Properties predicted by machine learning.

crystal	symmetry	case	functional	remark	result
CoMn2O6	C2/m	-	ML-r²SCAN+U	-	hole mass 3.17 m_e
rhombohedral Pd20Te7(10-11) deposited on trigonal titanium diselenide (0001)	-	-	ML-r²SCAN+rVV10	this method failed a lab check	work of separation 0.97 J/m²
glassy La–Si–Sc–O–N (14.1 at.% La, 13.7 at.% Si, 10.3 at.% Sc, 58.3 at.% O and 3.7 at.% N)	-	-	an ML model of a learned potential	-	density 4.50 g/cm³
MgMnZrS4	Imma	-	ML-r²SCAN	-	hole mass 1.13 m_e
monoclinic Ba2Bi2O5(011) covered by orthorhombic SrSn(111)	-	-	ML-r²SCAN+rVV10 with HSE06 band edges	this method failed a lab check	electron barrier 0.17 eV
Be6Cd2SnHg3Te12	Pm	-	ML-HSE	-	estimated band gap 1.04 eV
ZrSnSiO6	P2/c	temp. 300 K	ML-r²SCAN	-	isotopically pure lattice thermal conductivity 10.0 W/(m K)
Sr5Nb4O15	P-3m1	(10-11) surface plane, from the bulk band edges	ML-r²SCAN	-	ionization potential 5.79 eV
Y3Rh5Ga2	P-62m	-	ML-r²SCAN	-	plasma frequency 3.08 eV
Sc20Si9N32	R32	-	ML-HSE	-	estimated band gap 2.12 eV
Ba4HfPu3O12	R-3m	-	ML-r²SCAN	-	hole mass 7.1 m_e
NbTa on amorphous Al2O3 with 7 O/nm² between them	-	-	ML-r²SCAN	a learned potential made the glass; this method failed a lab check	effective work function 4.34 eV
HfNi2Ga/cadmium telluride (110)	-	-	ML-r²SCAN	-	interface energy 0.57 J/m²
Sc5Si3/H-terminated diamond(111)	-	-	ML-r²SCAN with HSE06 band edges	this method failed a lab check	electron barrier 4.49 eV
AlGaP (31.25% Al)/AlGaAs (62.5% Al) interface (substrate: GaAs(001))	-	-	ML-HSE06 with spin–orbit coupling	this method failed a lab check	electron barrier from the first layer into the second 0.34 eV
Ni2SiO5	P-1	(10-1) surface, from the bulk band edges	ML-r²SCAN+U	-	ionization potential 7.04 eV
Si0.71875Ge0.25Sn0.03125/ZnCdS (37.5% Zn) interface (substrate: Si0.9375Sn0.0625(110))	-	-	ML-HSE06 with spin–orbit coupling	this method failed a lab check	hole barrier from the first layer into the second 1.46 eV
SrPd2Sb2	P4/nmm	(110) surface	ML-r²SCAN	-	surface energy 0.73 J/m2
AgSe3	I4/mmm	-	ML-rev-vdW-DF2	-	formation energy 0.04 eV/atom
CaTa2V2O11	R-3m	(10-14) surface, from the bulk band edges	ML-HSE	-	ionization potential 9.15 eV
Ag16Sn7ReTe8S16	Fmm2	-	ML-HSE	-	estimated band gap 0.60 eV
Hf4Ga2SbAsO16	P21/c	temp. 300 K	ML-r²SCAN	-	isotopically pure lattice thermal conductivity 7.1 W/(m K)
glassy Sr26.8B15Bi3.6O54.6	-	-	ML-r²SCAN+rVV10	a learned potential made the glass	formation energy -2.86 eV/atom
YSnTe3	P-31m	V(Te)^× center, under tellurium-rich conditions	ML-HSE06+D3	-	formation energy 1.62 eV
melt-quenched amorphous FeTiB (atomic ratio Fe:Ti:B = 69:10:21)	-	-	ML-r²SCAN	a learned potential made the glass; the modulus is about 15% above a fully relaxed glass's	Young's modulus 169 GPa
cubic SiGe(110) covered by cubic scandium monoselenide (100)	-	-	ML-r²SCAN+rVV10 with HSE06 band edges	this method failed a lab check	electron barrier 1.00 eV
Ca2GdBiO6	R-3	-	ML-r²SCAN	-	static dielectric constant 20.2
Sc12Ge11O36	P-1	-	ML-r²SCAN	-	shear modulus 64 GPa
Fe5AlB4	Pmmm	one aluminum and one boron atom with their lattice sites swapped, charge: 0	ML-r²SCAN	-	energy to exchange two nearby atoms 2.01 eV
Rb2BaI4	C2/m	-	ML-r²SCAN+rVV10	-	hole mass 2.56 m_e
tetragonal tin(IV) fluoride (001)/tetragonal Cu2HgSiTe4(103) stack	-	-	ML-r²SCAN+rVV10 with HSE06 band edges	-	valence offset (film less substrate) -5.30 eV
Ca2CuO2Br2 homobilayer	-	-	ML-r²SCAN+rVV10	this method failed a lab check	work of separation 0.274 J/m²